formula  symmetry  method  m_e* [m_e]
MgV2O4  P1  ML-r²SCAN+U  13.0
gallium silver gold sulfide (Ga₂AgAu₃₁S₁₉)  R3̄m  ML-DFT-r2SCAN  0.46